Estimates for ideal, clean interfaces

We ran ML-r²SCAN+rVV10 on the TaB (111)/cubic ZnS (110) interface (remark: this method failed a lab check: work of separation) and found that its interfacial work of separation is 1.69 J/m^2.
When the ScB12 (100)/Nb3Te (100) interface is calculated with ML-r²SCAN+rVV10, the interfacial work of separation is 4.74 J/m^2.